{"compound": "In0.0625Al0.8125Ga0.125P–Ge heterointerface, coherently strained to (110)-oriented GaP", "method": "ML-HSE06+SOC", "remark": "this method failed a lab check", "conduction band lineup (Ge measured from In0.0625Al0.8125Ga0.125P) [eV]": 0.06}
{"compound": "antimony in nickel at 550 K", "method": "ML-r²SCAN", "grain boundary segregation free energy [eV]": -0.74}